# Values estimated by a neural network for real and hypothetical materials

Within ML-DFT (r2SCAN), amorphous Ta–Nb–N (54 at.% Ta, 6 at.% Nb and 40 at.% N) (remark: a learned potential made the glass) is found to have a formation energy of -0.71 eV/atom.